Nd3Bi2S in P-3m1 was studied in ML-r²SCAN+rVV10, where its mean atomic volume equals 30.3 Å^3/atom.